Machine-learning estimates, not calculations

At the surrogate r2SCAN+rVV10 level, Zr(0001) on MgF2(101) (rutile structure) (remark: this method failed a lab check: a work of adhesion's change between two substrates) shows a W_sep of 1.17 J m-2.
At the surrogate r2SCAN+rVV10 level, the MoB(001) (I41/amd)/W(100) (Pm-3n) interface shows a W_sep of 6.16 J m-2.
At the surrogate r2SCAN+rVV10 level, the Au(110) (Fm-3m)/BiInO3(100) (Pna21) interface (remark: this method failed a lab check: work of separation) shows a W_sep of 1.08 J m-2.
At the surrogate r2SCAN+rVV10 level, P63/mmc VP(10-10) on R-3 Y6WO12(01-12) (remark: this method failed a lab check: work of separation) shows a W_sep of 1.37 J m-2.
According to surrogate r2SCAN+rVV10, Fd-3m YPt2(100) on P42/n Zr3Ge(100) has a W_sep of 3.71 J m-2.
According to surrogate r2SCAN+rVV10, Pnma Cr3C(010) on Cmcm YGe(001) has a W_sep of 3.45 J m-2.
According to surrogate r2SCAN+rVV10, the YbSi2(10-11) (P6/mmm)/LiNbO2(0001) (P63/mmc) interface (remark: this method failed a lab check: work of separation) has a W_sep of 0.63 J m-2.
At the surrogate r2SCAN+rVV10 level, the Y2Ti2O7(100) (Fd-3m)/Cs2SnCl6(100) (Fm-3m) interface shows a W_sep of 0.58 J m-2.
At the surrogate r2SCAN+rVV10 level, Cmcm CaAg(010) on F-43m BP(110) (remark: this method failed a lab check: work of separation) shows a W_sep of 1.64 J m-2.
At the surrogate r2SCAN+rVV10 level, the Nb(110) (Im-3m)/Ti3AlC(100) (Pm-3m) interface shows a W_sep of 3.99 J m-2.
According to surrogate r2SCAN+rVV10, Pa-3 MgSe2(100) on Fm-3m NaCl(100) has a W_sep of 0.2 J m-2.
According to surrogate r2SCAN+rVV10, the SrUO4(01-12) (R-3m)/YOF(0001) (R-3m) interface has a W_sep of 1.12 J m-2.
At the surrogate r2SCAN+rVV10 level, Au(111) deposited on B-terminated MgB2(0001) (aluminium diboride structure) (remark: this method has passed no lab check, and failed one on pairs that react) shows a W_sep of 2.88 J m-2.
At the surrogate r2SCAN+rVV10 level, Pnma Nb2C(011) on P-6m2 MoP(10-11) shows a W_sep of 3.41 J m-2.
At the surrogate r2SCAN+rVV10 level, the Ti3SiC2(0001) (P63/mmc)/NbAs(101) (I41md) interface shows a W_sep of 3.71 J m-2.
At the surrogate r2SCAN+rVV10 level, P4/mbm Hf3Si2(110) on I-42d CuInSe2(110) (remark: this method failed a lab check: work of separation) shows a W_sep of 2.84 J m-2.
According to surrogate r2SCAN+rVV10, the SrMoO4(101) (I41/a)/BeAl2O4(100) (Pnma) interface has a W_sep of 1.31 J m-2.
At the surrogate r2SCAN+rVV10 level, the NaYS2(0001) (R-3m)/YOF(0001) (R-3m) interface shows a W_sep of 0.42 J m-2.
At the surrogate r2SCAN+rVV10 level, I-42d CdGeAs2(110) on P21/c XeF4(10-2) shows a W_sep of 1.24 J m-2.
At the surrogate r2SCAN+rVV10 level, the ScB2(0001) (P6/mmm)/Rb2Se(111) (Fm-3m) interface (remark: this method failed a lab check: work of separation) shows a W_sep of 0.59 J m-2.
At the surrogate r2SCAN+rVV10 level, Im-3m W(111) on P-6m2 GaSe(0001) (remark: this method failed a lab check: work of separation) shows a W_sep of 1.39 J m-2.
According to surrogate r2SCAN+rVV10, the Nb(110) (Im-3m)/Zr3O(10-11) (R-3c) interface has a W_sep of 3.34 J m-2.
At the surrogate r2SCAN+rVV10 level, the NbSe2(0001) (P63/mmc)/FePt(101) (P4/mmm) interface shows a W_sep of 1.31 J m-2.
At the surrogate r2SCAN+rVV10 level, the HfO2(100) (P42/nmc)/BaPbO3(001) (Imma) interface shows a W_sep of 2.13 J m-2.
At the surrogate r2SCAN+rVV10 level, the LaNi2(110) (Fd-3m)/Mo5Ge3(110) (I4/mcm) interface shows a W_sep of 3.35 J m-2.
According to surrogate r2SCAN+rVV10, Pt(001) on Ga2O3(010) (β-gallia structure) (remark: this method failed a lab check: a work of adhesion's change between two substrates) has a W_sep of 1.97 J m-2.
According to surrogate r2SCAN+rVV10, the TbTe(100) (Fm-3m)/TmNiSb(100) (F-43m) interface (remark: this method failed a lab check: work of separation) has a W_sep of 1.7 J m-2.
According to surrogate r2SCAN+rVV10, the WN(0001) (P-6m2)/Ca2ZnN2(001) (I4/mmm) interface (remark: this method failed a lab check: work of separation) has a W_sep of 2.17 J m-2.
At the surrogate r2SCAN+rVV10 level, the FeP2(101) (Pnnm)/As2Se3(010) (P21/c) interface shows a W_sep of 0.65 J m-2.
At the surrogate r2SCAN+rVV10 level, K(110) deposited on BaO-terminated BaZrO3(001) (cubic perovskite structure) (remark: this method failed a lab check: a work of adhesion's change between two substrates) shows a W_sep of 0.31 J m-2.
According to surrogate r2SCAN+rVV10, the AuSn4(001) (Ccce)/Ru5Si3(010) (Pbam) interface has a W_sep of 2.32 J m-2.
At the surrogate r2SCAN+rVV10 level, the NbB2(11-20) (P6/mmm)/CaMg2As2(10-11) (P-3m1) interface (remark: this method failed a lab check: work of separation) shows a W_sep of 1.29 J m-2.